A fitted model's guesses for possibly hypothetical materials.

Formula	Space group	System	Functional	Result
Ca3Ti8Cu9Pt4O36	P21/c	at 300 K	ML-r²SCAN+U	lattice thermal conductivity κl in the absence of isotopic disorder 5.3 W m-1 K-1
langasite-type Ba3Co3(TeO6)(PO4)2	-	calculated at 300 K	ML-r²SCAN+U	lattice thermal conductivity κl in the absence of isotopic disorder 1.43 W m-1 K-1
LiVO2I2	P-6	temperature: 300	ML-r2SCAN meta-GGA	isotropic average of the lattice thermal conductivity tensor at room temperature without isotopic disorder (phonon Boltzmann equation, r2SCAN meta-GGA) 2.71 W m-1 K-1
CdTcGe37Te15Se24	C2	temperature: 300	ML-r²SCAN+rVV10	isotropic average of the lattice thermal conductivity tensor at room temperature without isotopic disorder (phonon Boltzmann equation, r2SCAN meta-GGA) 1.74 W m-1 K-1
SrLa2NiTe5	Pmc21	-	ML-r²SCAN+rVV10	isotropic average of the lattice thermal conductivity tensor at room temperature without isotopic disorder (phonon Boltzmann equation, r2SCAN meta-GGA) 0.72 W m-1 K-1
Sn2O3	R-3	-	ML-r²SCAN+rVV10	isotropic average of the lattice thermal conductivity tensor at room temperature without isotopic disorder (phonon Boltzmann equation, r2SCAN meta-GGA) 18.7 W m-1 K-1
FePrBr6	P-31c	at 300 K	ML-r²SCAN+U+rVV10	lattice thermal conductivity κl in the absence of isotopic disorder 0.78 W m-1 K-1
CuScF5	C2/c	temperature: 300	ML-r2SCAN meta-GGA	isotropic average of the lattice thermal conductivity tensor at room temperature without isotopic disorder (phonon Boltzmann equation, r2SCAN meta-GGA) 3.13 W m-1 K-1